Values estimated by a neural network for possibly hypothetical materials:

Crystal, Functional, Remark, n-type Schottky barrier [eV]
AlSb (001) covered by LaPd₃, ML-r2SCAN with HSE06 band edges, this method failed a lab check, 0.83